# Approximate values from a learned model for possibly hypothetical materials

With ML-DD-r2SCANH with spin-orbit coupling, we obtain for Li2In13SbS18 (space group P31m, trigonal) a smallest vertical gap relative to the band gap E_g, both from DD-r2SCANH of 0.05 eV.

With ML-r2SCAN, we obtain for Y3In3Sn5Rh (space group P-1) a width of the photon-energy range with hyperbolic dispersion of 0.00 eV.

With ML-r2SCAN, we obtain for ErFe3Co2 (space group P6/mmm, hexagonal) an interband part of Im ε(ω) at a photon energy of 5 eV of 6.0.

With ML-r2SCAN, we obtain for Ag4P3 (space group C2/m) a density of states at the Fermi energy of 0.25 per eV per atom.

With ML-r2SCAN+rVV10, we obtain for the CaO (100) surface (space group P4/nmm, tetragonal) (from the bulk band edges) an electron affinity (EA) of 0.1 eV.

Calculations on B10H12Se4 (space group P-1, triclinic) with ML-r2SCAN+rVV10 yield an average phonon wavenumber of 940 cm⁻¹.

With ML-r2SCAN, we obtain for LuTi2 (space group Imma, orthorhombic) a ν of 0.29.

Calculations on Cu5CdAg2 (space group I4/mmm, tetragonal) with ML-r2SCAN yield a reflectance at 450 nm of 56 %.

With ML-r2SCAN, we obtain for Y5WZn6 (space group Cmmm, orthorhombic) a bulk/shear modulus ratio of 1.9.

Calculations on KNaBe2F6 (space group C2/c) with ML-r2SCAN yield an energy offset between the first and second valence bands of 0.00 eV.

With ML-r2SCAN, we obtain for InLuS3 (space group Pnma, orthorhombic) an estimated change in the smallest direct energy gap per unit volumetric strain of 0.0 eV.

With ML-r2SCAN, we obtain for YMgRu (space group Cmce, orthorhombic) a density of 5.5 g cm⁻³.